Surrogate-model predictions (not simulated directly)

crystal  symmetry  case  functional  remark  result
Sr₄TeSe₃O₁₆  P2₁  -  ML-DFT-r2SCAN  -  hole mass 16.4 mₑ
Mn10Pb3Sn3  P-62m  -  ML-revTPSS  -  estimated electronic band gap 0.00 eV
Mg₃Ge₂  P4₃2₁2  -  ML-DFT-r2SCAN  -  formation energy from the elements -0.13 eV per atom
AgZn2InSe4  I-42m  Zn and Ag on each other's sites, charge: 0  ML-r2SCAN+rVV10  -  E_f (close antisite pair) 0.18 eV
amorphous 42.2HfO₂·20.5Ta₂O₅·37.3ZrO₂  -  -  ML-r2SCAN+rVV10  a learned potential made the glass  elastic modulus 125 GPa
film of Au₅Sn on N-terminated diamond(110)  -  -  ML-r2SCAN with HSE06 band edges  this method failed a lab check  φ_Bn 2.16 eV
Ra3GaN3  P4/mmm  -  ML-DFT-HSE06  -  clamped-ion dielectric permittivity ε(∞) 6.19
Si₀.₁₂₅Ge₀.₈₇₅–Si₀.₄₆₈₇₅Ge₀.₅₃₁₂₅ heterointerface (substrate: GaAs(110))  -  -  ML-HSE06+SOC  this method failed a lab check  VBO (first layer − the second layer) 0.22 eV
Hf₁₁Mn₂Cd₂N₁₀  I4/mmm  -  ML-DFT-r2SCAN  -  G 125 GPa
SrLaMnO4  Cmcm  -  ML-r2SCAN+U  -  G 72 GPa
Hf₂IrMg₃(213̄0) surface  P6₃/mmc  -  ML-DFT-PBEsol  -  electron work function 3.50 eV
Ba₂U₂Zn₆SO₁₃  P1  -  ML-DFT-HSE06  -  estimated electronic band gap 3.18 eV
HgZn2Te3  Cc  (010) surface  ML-DFT-r2SCAN  -  surface formation energy 0.25 J m⁻²
AuAsO₄  C2/c  germanium dopant on an arsenic site  ML-DFT-HSE06  further charges may be stable  acceptor ionization energy (1-/0) 1.16 eV
film of yttrium dicarbide on zinc telluride (001)  -  -  ML-DFT-r2SCAN  -  areal energy density of the interface -0.52 J m⁻²
La2Th2As2Cl2O11  C2/m  -  ML-DFT-r2SCAN  -  formation energy from the elements -2.98 eV per atom